# Approximate values from a learned model for materials that may not exist (not calculations)

Compound, Symmetry, Method, Result
orthorhombic HgCr₃Al₆Mn₂N₁₂, P2₁2₁2₁, ML-HSE06, ε∞ 7.35
triclinic Tl₃La₅S₆O₆, P1, ML-HSE06, ε∞ 6.03
monoclinic K₄B₈H₁₁NO₁₆, P2₁/m, ML-r²SCAN and r²SCAN+rVV10, ε∞ 2.30
monoclinic CaLiB₉, C2/m, ML-r2SCAN, optical dielectric constant calculated with r2SCAN 7.76
KZr2(PO4)3, R-3c, ML-r2SCAN, ε∞ 2.83
Lu4Cu4O9, P21/m, ML-HSE06, ε∞ 4.63
trigonal SnLi₂S₂, P3̄m1, ML-r2SCAN, ε∞ 7.31
Cu2TiF8, C2/m, ML-r²SCAN and HSE06, ε∞ 2.54
KBaCeTaO6, Cc, ML-r2SCAN, ε∞ 4.67
triclinic GaCs₂F₆, P1, ML-r²SCAN+U and HSE06, ε∞ 2.20
monoclinic FeNa₂RbO₄, P2₁/m, "ML-HSE06, on the structure from r²SCAN+U", ε∞ 3.09
monoclinic InZrHf₂Na₃O₉, P2₁/c, "ML-HSE06, on the structure from r²SCAN", optical dielectric constant ε∞ calculated with HSE06 3.59
monoclinic Mg₁₄CaSO₁₆, P2₁/m, ML-HSE06, ε∞ 3.09
trigonal Sc₃Sr₃Ge₂SbO₁₄, P321, ML-r2SCAN, ε∞ 3.45
triclinic NbNiO₄, P1̄, ML-r2SCAN, ε∞ 7.85
rhombohedral TiIn₂ZnS₆, R3, ML-r2SCAN, ε∞ 9.9
monoclinic BiCSO₃F₃, C2/c, ML-HSE06, ε∞ 2.77
orthorhombic MgCa₂Ge₃O₉, Pmn2₁, ML-HSE06, ε∞ 3.08
triclinic BiInMg₃Ba₂Se₈, P1̄, ML-HSE06, ε∞ 6.32
tetragonal BiAu₂Na₄Sb, P4/mmm, ML-r2SCAN, optical dielectric constant calculated with r2SCAN 19.3
BaMg5O6, C2/m, ML-HSE06, ε∞ 3.31
orthorhombic CuSiSbP₄, Pbcn, ML-r2SCAN, ε∞ 15.6
ErMn2BiO7, P3, ML-r2SCAN, ε∞ 7.42
tetragonal ordered Mg₀.₄Cd₀.₆Se, I4̄m2, ML-HSE06, ε∞ 5.21